Estimates for ideal, clean interfaces

| Formula | Theory | Remark | W_sep [J m-2] |
|---|---|---|---|
| LaZn(111) (Pm-3m) on a SrGeTeO6(0001) (P312) substrate | estimated r2SCAN+rVV10 | this method failed a lab check: work of separation | 1.58 |
| Pnma SrSnO3(001) on Fd-3m CoAl2O4(110) | estimated r2SCAN+rVV10 | - | 3.1 |
| Os(0001) on HfGeO4(001) (scheelite structure) | estimated r2SCAN+rVV10 | this method failed a lab check: a work of adhesion's change between two substrates | 1.74 |
| TiSi(110) (Pnma) on a BaSnF6(01-12) (R-3) substrate | estimated r2SCAN+rVV10 | this method failed a lab check: work of separation | 0.94 |